Calculated results with some random noise added

Q: What does approximate HSE06 give for a complex of a B-on-Mg substitution and a F-on-O substitution in magnesia (MgO) (remark: B_Mg–F_O can rearrange into a lower defect)?
A: The binding energy (positive if they attract) (between neutral defects) is 1.99 eV.

Q: What does approximate r2SCAN give for the Ag–vacancy pair moving on the Ti sublattice in hcp titanium?
A: The migration barrier (within the (0 0 1) plane) is 0.61 eV.

Q: What does approximate r2SCAN give for Zr migration by the interstitial mechanism in Ga2O3 (space group C2/m) (β-phase, charge +4) (remark: In r2SCAN a form with the displaced host atom further from the guest, or the host further rearranged, lies up to 0.2 eV below the lowest compact form)?
A: The migration barrier (along [0 1 0]) is 1.73 eV.

Q: What does approximate HSE06 give for a complex of an O monovacancy and interstitial H in monoclinic ordered Hf0.5Zr0.5O2 (space group Pc) (chemically ordered alloy)?
A: The binding energy (positive if they attract) (v_O(+2) + H_i(+1) → v_O–H_i(+3)) is -0.45 eV.

Task: estimate the approximate HSE06 result for a complex of a Pt substitutional and a Sn substitutional in elemental silicon (Si).
Answer: binding energy (positive if they attract) (Pt_Si(+2) + Sn_Si(0) → Pt_Si–Sn_Si(+2)) 0.02 eV

Q: What does approximate r2SCAN give for Ta interstitial migration in aluminium arsenide (AlAs) (doubly positive, unpaired electrons: 3) (remark: If the spin changes on the way, to 1 unpaired electrons, the barrier in r2SCAN could be as low as 2.27 eV; If the spin changes on the way, to 1 unpaired electrons, the barrier in HSE06 could be as low as 2.34 eV)?
A: The migration barrier (in all three dimensions) is 2.55 eV.

Q: What does approximate HSE06 give for a complex of a Sc-on-Hf substitution and an Y-on-Hf substitution in monoclinic hafnium dioxide?
A: The binding energy (positive if they attract) (Fermi level at the conduction band's bottom) is -0.27 eV.

Task: estimate the approximate HSE06 result for a complex of a C-on-O substitution and a Ga-on-Al substitution in α-aluminium oxide (space group R-3c).
Answer: binding energy (positive if they attract) (C_O(+3) + Ga_Al(0) → C_O–Ga_Al(+3)) 0.2 eV

Q: What does approximate HSE06 give for a complex of a Sn substitutional and interstitial F in germanium (Ge)?
A: The binding energy (positive if they attract) (Fermi level at the conduction band's bottom) is 0.66 eV.

Q: What does approximate r2SCAN give for Ru migration by the interstitial mechanism in ZrO2 (space group P21/c) (monoclinic, charge +4, unpaired electrons: 2)?
A: The migration barrier (along [1 0 1]) is 3.51 eV.

Task: estimate the approximate r2SCAN result for Ti interstitial migration in hexagonal lanthanum(III) oxide (net charge +4) (remark: The lowest form's or the saddle's largest moves, in the smaller cell and then in HSE06, add up to over 0.8 Å, so HSE06's value is less sure).
Answer: migration barrier (within the (0 0 1) plane) 1.58 eV

Q: What does approximate HSE06 give for a complex of a Mg-on-Ga substitution and a N-on-P substitution in gallium(III) phosphide (GaP)?
A: The binding energy (positive if they attract) (Fermi level at the conduction band's bottom) is 1.07 eV.

Task: estimate the approximate HSE06 result for a complex of an As-on-Si substitution and a S-on-O substitution in α-quartz silicon dioxide.
Answer: binding energy (positive if they attract) (between neutral defects) 1.13 eV

Q: What does approximate HSE06 give for a complex of a Hf-on-Al substitution and an Al monovacancy in aluminium nitride (AlN)?
A: The transition level above valence band (+2/+1) is 0.54 eV.

Q: What does approximate HSE06 give for Li interstitial migration in zircon-type ZrSiO4 (singly positive)?
A: The migration barrier (along [0 0 1]) is 0.11 eV.

Q: What does approximate HSE06 give for C on As's site next to Zn on Ga's site in zinc-blende GaAs (space group F-43m)?
A: The binding energy (positive if they attract) (between neutral defects) is -0.48 eV.

Q: What does approximate HSE06 give for O on S's site next to Re on Mo's site in 2H-MoS2 (space group P63/mmc) (remark: at or just beyond a band edge in HSE06)?
A: The transition level above valence band (0/-1) is 1.23 eV.

Task: estimate the approximate HSE06 result for a complex of an Y-on-Hf substitution and an O monovacancy in hafnon (hafnium orthosilicate).
Answer: binding energy (positive if they attract) (Y_Hf(-1) + v_O(0) → Y_Hf–v_O(-1)) 0.57 eV

Q: What does approximate r2SCAN give for La interstitial migration in zinc telluride (ZnTe) (triply positive) (remark: The r2SCAN search in the smaller supercell gave a path whose top lies 0.3 eV above this path's highest saddle in that same cell)?
A: The migration barrier (in all three dimensions) is 0.65 eV.

Q: What does approximate HSE06 give for an oxygen–yttrium divacancy in cubic yttrium(III) oxide?
A: The transition level above valence band (-2/-3) is 5.03 eV.

Task: estimate the approximate HSE06 result for C on N's site next to Hf on Si's site in beta-Si3N4 (space group P63/m) (remark: some electrons of C_N–Hf_Si(-2) may be the host's own).
Answer: transition level above valence band (-1/-2) 5.26 eV

Q: What does approximate HSE06 give for F on O's site next to Sb on Sn's site in rutile SnO2 (space group P42/mnm)?
A: The binding energy (positive if they attract) (Fermi level at the valence band's top) is -0.56 eV.

Task: estimate the approximate HSE06 result for an O-on-P substitution in indium(III) phosphide (InP) (remark: at or just beyond a band edge in HSE06).
Answer: transition level above valence band (0/-1) 1.58 eV

Q: What does approximate HSE06 give for a complex of a Li-on-Zn substitution and a Zn monovacancy in monoclinic indium gallium zinc oxide (InGaZnO4) (space group P2/m) (chemically ordered alloy)?
A: The transition level above valence band (-2/-3) is 1.94 eV.

Task: estimate the approximate HSE06 result for a complex of a C-on-N substitution and a Mg-on-B substitution in cubic boron nitride (BN) (space group F-43m).
Answer: binding energy (positive if they attract) (C_N(0) + Mg_B(-1) → C_N–Mg_B(-1)) 0.77 eV

Task: estimate the approximate r2SCAN result for Cr interstitial migration in bulk 2H-tungsten(IV) selenide (singly positive, unpaired electrons: 5).
Answer: migration barrier (within the (0 0 1) plane) 0.26 eV

Task: estimate the approximate HSE06 result for a complex of a P-on-N substitution and a Ga monovacancy in gallium(III) nitride (GaN) (remark: P_N–v_Ga can rearrange into a lower defect).
Answer: binding energy (positive if they attract) (P_N(0) + v_Ga(-1) → P_N–v_Ga(-1)) 2.29 eV

Task: estimate the approximate HSE06 result for Li on Be's site next to Li on Be's site in wurtzite BeO (space group P63mc).
Answer: binding energy (positive if they attract) (Li_Be(-1) + Li_Be(0) → Li_Be–Li_Be(-1)) 0.55 eV

Q: What does approximate r2SCAN give for the Sn–vacancy pair moving on the Ti sublattice in anatase titania (net charge -4) (remark: The r2SCAN search in 96 sites also met a path whose top is at only about 2.1 eV)?
A: The migration barrier (in all three dimensions) is 2.43 eV.

Task: estimate the approximate r2SCAN result for the S–vacancy pair moving on the Se sublattice in zinc(II) selenide (ZnSe) (doubly positive).
Answer: migration barrier (in all three dimensions) 1.74 eV

Task: estimate the approximate HSE06 result for As on C's site next to N on C's site in C (space group Fd-3m).
Answer: binding energy (positive if they attract) (Fermi level at mid-gap) -0.25 eV

Task: estimate the approximate r2SCAN result for H migration by the interstitial mechanism in Ta (space group Im-3m) (bcc).
Answer: migration barrier (in all three dimensions) 0.22 eV